Estimated by a model fitted to DFT

Calculations on the cubic SrPd2 (111)/cubic SrF2 (111) interface with ML-predicted r2SCAN+rVV10 (remark: this method failed a lab check: work of separation) yield a work per unit area to separate the interface into two free surfaces of 0.5 J m⁻².
Calculations on the hcp Os (10-10)/perovskite Ti3AlC (100) interface with ML-predicted r2SCAN+rVV10 yield a work per unit area to separate the interface into two free surfaces of 5.2 J m⁻².
Calculations on the fcc Pd (111)/CsCl-type PrCd (100) interface with ML-predicted r2SCAN+rVV10 yield a work per unit area to separate the interface into two free surfaces of 4.2 J m⁻².
With ML-predicted r2SCAN+rVV10, we obtain for Fm-3m Ag(111) on C2/m In2Si2O7(110) (remark: this method failed a lab check: work of separation) a work per unit area to separate the interface into two free surfaces of 1 J m⁻².
With ML-predicted r2SCAN+rVV10, we obtain for the B2 TbMg (100)/hexagonal LaGa2 (0001) interface a work per unit area to separate the interface into two free surfaces of 2.5 J m⁻².
Calculations on the hexagonal AlB2 (10-11)/hexagonal YGa2 (0001) interface with ML-predicted r2SCAN+rVV10 yield a work per unit area to separate the interface into two free surfaces of 2.6 J m⁻².
Calculations on the hexagonal La10Si8O3 (10-10)/tetragonal SnO2 (100) interface with ML-predicted r2SCAN+rVV10 (remark: this method failed a lab check: work of separation) yield a work per unit area to separate the interface into two free surfaces of 2.3 J m⁻².
Calculations on the fcc Rh (110)/hexagonal C (0001) interface with ML-predicted r2SCAN+rVV10 yield a work per unit area to separate the interface into two free surfaces of 1.1 J m⁻².
With ML-predicted r2SCAN+rVV10, we obtain for the L12 HfIr3 (111)/hexagonal K3P (10-10) interface (remark: this method failed a lab check: work of separation) a work per unit area to separate the interface into two free surfaces of 1.2 J m⁻².
With ML-predicted r2SCAN+rVV10, we obtain for the orthorhombic BaAu2P4 (001)/cubic ZnSe (110) interface a work per unit area to separate the interface into two free surfaces of 0.5 J m⁻².
Calculations on the hexagonal Pr (0001)/tetragonal ScPO4 (100) interface with ML-predicted r2SCAN+rVV10 (remark: this method failed a lab check: work of separation) yield a work per unit area to separate the interface into two free surfaces of 1.4 J m⁻².
Calculations on P63/mmc MoS2(0001) on Pca21 CoAsS(010) with ML-predicted r2SCAN+rVV10 yield a work per unit area to separate the interface into two free surfaces of 0.3 J m⁻².